Mn2GaNi2Si in No. 12 by ML-DFT (r2SCAN) -> bulk modulus K 139 GPa
NiCd7Te8 in F-43m by ML-r2SCAN and r2SCAN+rVV10 -> ε_inf 8.8
Ti3V9IrRu2O8 in Pm, (10-5) surface by ML-DFT (r2SCAN) -> WF 3.78 eV
Ni2Al4Se in No. 166 by ML-DFT (r2SCAN) -> formation energy from the elements -0.55 eV/atom
non-crystalline barium tellurium yttrium oxide (Te/(Ba+Te+Y) = 0.41, Y/(Ba+Te+Y) = 0.08) by ML-DFT (r2SCAN) (remark: a learned potential made the glass) -> dielectric constant κ (static) 13.2
CaIn3Ni4Ge3 in No. 156 by ML-DFT (r2SCAN) -> plasma frequency ωp 4.61 eV
Ba4As2IBr in No. 10 by ML-r2SCAN+rVV10 -> average electron effective mass 0.46 m_0
TiGe2 (010) on In2O3 (100) by ML-r2SCAN+rVV10 (remark: this method failed a lab check) -> work of separation 2.01 J/m²
non-crystalline Ge–Sb–Te–Se (27 at.% Ge, 8 at.% Sb, 20 at.% Te and 45 at.% Se) by ML-r2SCAN+rVV10 (remark: a learned potential made the glass) -> E 18.6 GPa
silver thiophosphate in No. 31, fluorine-for-sulfur substitution, under the most favorable growth conditions for the defect by ML-r2SCAN with HSE06 band edges (remark: further charges may be stable) -> defect formation energy at mid-gap 1.12 eV
Zr6Ta3Cr4Si14 in No. 12 by ML-DFT (r2SCAN) -> predicted electronic band gap 0.00 eV
Ti8Si7GeRh4 in I4/mmm by ML-DFT (r2SCAN) -> G 93 GPa